Values estimated by a neural network for known or invented materials.

P-3m1 MgCl2(0001) on I-42d AgAlSe2(101) / ML-r²SCAN+rVV10 (remark: this method failed a lab check) / W_sep: 0.14 J/m^2
CdS/Mg0.875Zn0.125Se interface, (110) orientation, at the in-plane lattice constant of GaSb / ML-HSE06+SOC (remark: this method failed a lab check) / CBM of Zn0.125Mg0.875Se relative to CdS: 1.00 eV
Ag2PdRuF8 in P-1 / ML-r²SCAN0 / ion-clamped dielectric constant: 2.92
Ca5Al4Ge6 in Immm, (013) slab / ML-r²SCAN+rVV10 / work function Φ: 3.52 eV
β-Al0.25In0.5Ga1.25O3/β-AlGaO3 interface, (−201) orientation, at the in-plane lattice constant of β-Al2O3 / an ML model of a dielectric-dependent hybrid+SOC (remark: this method failed a lab check) / CBM of β-AlGaO3 relative to β-Al0.25In0.5Ga1.25O3: 1.12 eV
InP0.0625As0.9375/In0.125Al0.875As0.1875Sb0.8125 interface, (001) orientation, at the in-plane lattice constant of InP / ML-HSE06+SOC (remark: this method failed a lab check) / VBM of InAs0.9375P0.0625 relative to In0.125Al0.875As0.1875Sb0.8125: -0.30 eV
Y3InTe6 in I4_1/amd, diffusion of interstitial tellurium, path: the easiest / ML-HSE06 on a learned potential's paths / migration barrier: 0.46 eV
Ca2PtSb in P21/m / ML-r²SCAN / estimated bandgap energy: 0.00 eV
Ni(SeO3)2 in P2_1/c, (11-1) slab, from the bulk band edges / ML-r²SCAN+U / ionisation energy: 8.19 eV
Ta3Fe4B4Rh2 in Pm / ML-r²SCAN / room-temperature resistivity: 93 micro-ohm cm
hexagonal CuS (0001) deposited on tetragonal AlInP2 (112) [zincblende (110)] / ML-r²SCAN+rVV10 (remark: this method failed a lab check) / W_sep: 1.05 J/m^2
Ba3YMgSe6 in R-3m / ML-r²SCAN+rVV10 / estimated bandgap energy: 0.00 eV